CsGaB3O6 (space group P4/mmm) was studied in ML-DD-r2SCANH with spin-orbit coupling, where its predicted bandgap energy equals 6.9 eV.
GaAlSnTe (space group Cc) was studied in ML-HSE06 hybrid DFT, where its predicted bandgap energy equals 1.2 eV.
Ba2HfZrN4 (space group P4/nmm) was studied in ML-HSE06 hybrid DFT, where its predicted bandgap energy equals 2.0 eV.
Within ML-HSE06 hybrid DFT, C8H20F4O4Te (space group P21) is found to have a predicted bandgap energy of 6.1 eV.
Cs2Mg7Mo12O32 (space group R-3m) was studied in ML-HSE06 hybrid DFT, where its predicted bandgap energy equals 2.3 eV.
Within ML-HSE06 hybrid DFT, Ge6H7BrO4 (space group P-1) is found to have a predicted bandgap energy of 3.5 eV.
Within ML-HSE06 hybrid DFT, C11H14OS (space group P-1) is found to have a predicted bandgap energy of 4.1 eV.
Li2CrO2 (space group Immm) was studied in ML-HSE06 hybrid DFT, where its predicted bandgap energy equals 3.6 eV.
Within ML-HSE06 hybrid DFT, HfSi23S48 (space group C2) is found to have a predicted bandgap energy of 3.2 eV.
Within ML-HSE06 hybrid DFT, Ca8ScAl7O20 (space group Pmma) is found to have a predicted bandgap energy of 4.8 eV.
Rb10BaHg2Pd2Cl20 (space group C2) was studied in ML-GW (G0W0@r2SCAN), where its predicted bandgap energy equals 4.2 eV.
Within ML-HSE06 hybrid DFT, KUOAg4 (space group C2/m) is found to have a predicted bandgap energy of 0.0 eV.
H25C35N5O6 (space group P-1) was studied in ML-HSE06 hybrid DFT, where its predicted bandgap energy equals 2.5 eV.
Within ML-G0W0 with spin-orbit coupling, Ca8BAs3Se2 (space group C2) is found to have a predicted bandgap energy of 1.6 eV.
PtSiSb (space group P21/c) was studied in ML-HSE06 hybrid DFT, where its predicted bandgap energy equals 0.4 eV.
TlCoO2(OH)2 (space group Pc) was studied in ML-HSE06 hybrid DFT, where its predicted bandgap energy equals 2.3 eV.
La2IO6 (space group C2/m) was studied in ML-HSE06 hybrid DFT, where its predicted bandgap energy equals 1.0 eV.
Ni2POs3Pt2 (space group Cmc21) was studied in ML-HSE06 hybrid DFT, where its predicted bandgap energy equals 0.0 eV.
Ca2In2Cu3Au (space group Fm-3m) was studied in ML-HSE06 hybrid DFT, where its predicted bandgap energy equals 0.0 eV.
Within ML-HSE06 hybrid DFT, Ge2Si (space group P-42m) is found to have a predicted bandgap energy of 1.0 eV.
K2IrNCl5 (space group Pnma) was studied in ML-HSE06 hybrid DFT, where its predicted bandgap energy equals 2.3 eV.
MgIn16Ge7Te32 (space group I-4) was studied in ML-HSEsol, where its predicted bandgap energy equals 1.0 eV.
Within an ML model of an optimally tuned hybrid with spin-orbit coupling, ZnCd2Si4HgAs8 (space group P42/nnm) is found to have a predicted bandgap energy of 1.1 eV.
BaSrLaAlPo5 (space group Ima2) was studied in ML-HSE06 hybrid DFT, where its predicted bandgap energy equals 1.2 eV.
Hf2O (space group P4/ncc) was studied in ML-HSE06 hybrid DFT, where its predicted bandgap energy equals 0.0 eV.
Within ML-HSE06 hybrid DFT, SrEuH2I2 (space group P4mm) is found to have a predicted bandgap energy of 2.8 eV.
Within ML-DD-r2SCANH with spin-orbit coupling, CdZnTi2As4 (space group I-4) is found to have a predicted bandgap energy of 1.1 eV.
Nb2Sn6Te2MoO16 (space group Pmn21) was studied in ML-HSE06 hybrid DFT, where its predicted bandgap energy equals 1.1 eV.
Within ML-HSE06 hybrid DFT, Ni4Te2SeS (space group Pmn21) is found to have a predicted bandgap energy of 0.0 eV.
Within ML-HSE06 hybrid DFT, Lu24VIn7N32 (space group P1) is found to have a predicted bandgap energy of 1.6 eV.
C14H14CdN2O5P2 (space group C2/c) was studied in ML-HSE06 hybrid DFT, where its predicted bandgap energy equals 4.2 eV.
Within ML-HSE06 hybrid DFT, YAgSnTe3 (space group Cmcm) is found to have a predicted bandgap energy of 1.0 eV.